Surrogate-model predictions

1. hexagonal SrPd5(0001)/α-MoGe2(001) interface: ML-predicted r2SCAN+rVV10 W_sep 3.6 J m⁻²
2. C40 TaGe2(10-11)/monoclinic Pt3Si(110) interface: ML-predicted r2SCAN+rVV10 W_sep 3.15 J m⁻²
3. P63/mmc MoTe2(0001) on P-3m1 Pr2O2S(0001): ML-predicted r2SCAN+rVV10 W_sep 0.34 J m⁻²
4. hexagonal Cd(0001)/orthorhombic Pd3Te2(110) interface: ML-predicted r2SCAN+rVV10 W_sep 1.55 J m⁻²
5. hexagonal MgB2(0001)/rhombohedral PrAlO3(0001) interface: ML-predicted r2SCAN+rVV10 (remark: this method failed a lab check: work of separation) W_sep 1.38 J m⁻²
6. P63/mmc Ru(10-10) on Fm-3m Co2FeGa(100): ML-predicted r2SCAN+rVV10 W_sep 5.44 J m⁻²
7. cubic LaN(100)/rock-salt MgO(100) interface: ML-predicted r2SCAN+rVV10 W_sep 0.57 J m⁻²
8. A15 Nb3Te(110)/cubic TiCoSb(110) interface: ML-predicted r2SCAN+rVV10 (remark: this method failed a lab check: work of separation) W_sep 3.59 J m⁻²
9. bcc K(111)/rhombohedral RbLaS2(0001) interface: ML-predicted r2SCAN+rVV10 (remark: this method failed a lab check: work of separation) W_sep 0.43 J m⁻²
10. Fd-3m HfW2(100) on Fd-3m LuIr2(110): ML-predicted r2SCAN+rVV10 W_sep 5.39 J m⁻²
11. hexagonal Re(0001)/hexagonal Co(10-10) interface: ML-predicted r2SCAN+rVV10 W_sep 4.72 J m⁻²
12. WC-type ZrTe(10-11)/tetragonal FePt(100) interface: ML-predicted r2SCAN+rVV10 W_sep 3.51 J m⁻²
13. Fd-3m Bi2Ru2O7(111) on Pnnm Pd2B(110): ML-predicted r2SCAN+rVV10 W_sep 1.29 J m⁻²
14. tetragonal ZnSnAs2(100)/monoclinic Sb2AsS2(20-1) interface: ML-predicted r2SCAN+rVV10 W_sep 0.56 J m⁻²
15. Fm-3m Ag(110) on Fm-3m K2S(110): ML-predicted r2SCAN+rVV10 (remark: this method failed a lab check: work of separation) W_sep 0.74 J m⁻²
16. trigonal SrMg2N2(0001)/SnSe(100) (Pnma) interface: ML-predicted r2SCAN+rVV10 W_sep 0.63 J m⁻²